None of the values below was calculated or measured; each is a machine-learned estimate of what the named method would yield. Some random noise has been added.

Going by surrogate r2SCAN+rVV10, the separation energy per unit area (after relaxation, impurity kept on the side that minimizes the energy) for the Au(111)/Sr-ended SrHfO3(101) (orthorhombic perovskite structure) boundary decorated with 0.18 ML of F (remark: this method failed a lab check: a work of adhesion's change between two substrates) should be 0.7 J/m2.
We consider a pair of adjacent defects in ZnS comprising As on the S sublattice and the Cl interstitial, for which the surrogate HSE06 pair binding energy (energy of the isolated neutral defects minus that of the neutral pair) is 2.0 eV.
Question: For In(101) in contact with NiSi2(110) (fluorite structure) across an interface containing 1/3 ML of N (remark: this method has passed no lab check, and failed one on pairs that react), what is the relaxed separation energy per unit area in surrogate r2SCAN+rVV10? Answer: 1.3 J/m2.
Within the surrogate r2SCAN+rVV10 approximation, the relaxed work of adhesion for the Al3Sc(111)/4H-type SiC(11-20) boundary decorated with 5.6 atoms of N per square nanometre (remark: this method failed its lab check) takes the value about 3.0 J/m².
For reference, the surrogate HSE06 pairing energy (isolated neutral defects minus neutral pair, positive if bound) for Zn at an interstitial site next to the B_Cd substitutional defect in CdTe (F-43m) is 1.5 eV.
If you need the association energy (energy released on pairing, with all species neutral) for Au on the Sn sublattice adjacent to Na substituting for Sn in litharge-type SnO, surrogate HSE06 gives 0.5 eV.
Entry for one Nb atom in an interstitial position at the interface of Yb3Ge5 on Si(111) (remark: an idealized interface): surrogate r2SCAN segregation energy per atom (most stable interface position minus a position inside the semiconductor) = -0.9 eV.
The surrogate r2SCAN result for the segregation energy (dopant energy at the best interface site minus that inside the semiconductor) of a substitutional N atom in the interfacial region of HfH2 (relaxed from COD 2310961)/Si(001) (remark: an idealized interface) is -3.1 eV.
The binding energy (energy released when two neutral defects form a neutral pair) for a defect pair in CeO2 with a vacant O site next to Al occupying one Ce site, according to surrogate HSE06, is about 1.0 eV.
What does surrogate HSE06 give for the incremental interstitial binding energy of interstitial Pd attached to a vacancy decorated with two Zn on adjacent substitutional sites in silicon (remark: all defects neutral)? about 3.0 eV.
Applied to the first-neighbour pair formed by the Zr_i defect and Mn at a site normally held by Hf in HfZrO4 (Pc), surrogate HSE06 gives the defect binding energy (pair and separate parts all uncharged, positive means bound) as 8.4 eV.
Question: For germanium containing the Al_i defect attached to the vacancy-centred As4V cluster (remark: all defects neutral), what is the interstitial trapping energy in surrogate HSE06? Answer: 3.4 eV.
Based on surrogate HSE06, the pair dissociation energy (energy needed to split the neutral pair into isolated neutral defects) for the Li-on-Ge substitution directly beside one Cr atom in place of a host Ge atom in Ge (Fd-3m) is estimated at 1.0 eV.
For Sn on the Si sublattice at the interface between TiAl and Si(001) (remark: an idealized interface), we find the surrogate r2SCAN interfacial segregation energy (energy at the preferred interface site, taking the semiconductor interior as zero) to be -0.1 eV.
According to surrogate r2SCAN, the work of separation for Cu(111) deposited over Si at an areal density of 5.4 nm^-2 on YF3(010) (β-YF3 structure) (remark: not checked against measurements) equals 0.1 J/m2.
